Output of a DFT surrogate for possibly hypothetical materials.

crystal & symmetry & case & theory & surface energy per unit area [J/m^2] \\
\hline
Co₃Zr & Pm3̄m & (321) face & ML-r2SCAN & 2.12 \\
Rh6PtSn & Pm-3 & (110) surface & ML-r2SCAN & 2.08 \\
W₂S & Pnnm & (011) face & ML-r2SCAN+rVV10 & 1.29 \\
Rh₄Zr₃Y₂ & P2₁/c & (010) face & ML-r2SCAN & 1.55 \\